Estimated by a model fitted to DFT

Pm-3m YZn(100) on Fd-3m Ge(110) by ML-r2SCAN+rVV10 (remark: this method failed a lab check: work of separation) => work of separation (WoS) 2.81 J/m^2
ThGe(100) (Fm-3m) on a CaAg(111) (Cmcm) substrate by ML-r2SCAN+rVV10 => work of separation (WoS) 1.42 J/m^2